At the ML-r2SCAN+rVV10 level, B13H10O3 (P-1, No. 2) shows a hole effective mass of 10 m₀. At the ML-r2SCAN+rVV10 level, the ZrSiTe/ML ZrS3 junction shows an unrelaxed W_sep of 0.3 J/m2. According to ML-r2SCAN+rVV10, Ba2SrYSe4 (P2/m) has a bulk elastic modulus of 52 GPa. At the ML-r2SCAN level, Ho2In2TePd3O12 (Fdd2, No. 43) shows an effective mass of electrons of 2.1 m₀. According to ML-r2SCAN+rVV10, monolayer PbI2 on Pb(100) has an unrelaxed W_sep of 0.2 J/m2. At the ML-r2SCAN level, Y5Mg4Al6Si5Pt5 (P-3) shows a free-carrier plasma frequency of 2.9 eV. According to ML-r2SCAN, SrMgAu2Yb (I-4m2) has a bulk elastic modulus of 52 GPa. According to ML-r2SCAN, PbSeO3 (Pnma) has an effective mass of electrons of 0.8 m₀.